Machine-learning estimates for real and hypothetical materials:

When P6/mmm VB2 (10-11)/Fm-3m PbTe (111) is calculated with ML-r²SCAN+rVV10 with HSE06 band edges (remark: this method failed a lab check), the electron barrier is -0.3 eV. When the K2ThCl6 (100) surface in C2/m, #12 is calculated with ML-r²SCAN+rVV10, the surface energy is 0.2 J/m². When P-6m2 GaSe (0001)/P-3m1 Pr2O3 (0001) is calculated with ML-r²SCAN+rVV10 with HSE06 band edges (remark: 4f levels left out), the valence offset (film less substrate) is 1.0 eV. When the Mg3Ni2Ge3F24 (10-1) surface in P-1, #2 (from the bulk band edges) is calculated with ML-DFT (r2SCAN), the ionization potential is 10.0 eV. We ran ML-hybrid DFT (HSE06) on RbP2 in C2/m and found that its predicted band gap is 1.8 eV. When BaMnIn3 in Pm-3m, #221 is calculated with ML-DFT (r2SCAN), the plasma frequency is 2.0 eV. We ran ML-DFT (r2SCAN) on the Al_Cu–Cu_Al double antisite in CuAlSe2 in I-42d, #122 (charge: 0) and found that its energy to exchange two nearby atoms is 1.2 eV. We ran ML-hybrid DFT (HSE06) on NbCoRu2 in P4/mmm, #123 and found that its predicted band gap is 0.0 eV.